Machine-learning estimates, not calculations

polar orthorhombic HfO2 [Pca21], S replacing an O atom next to Ta substituting for Hf; surrogate HSE06; binding energy for S_O(0) + Ta_Hf(+1) → S_O–Ta_Hf(+1) 0.37 eV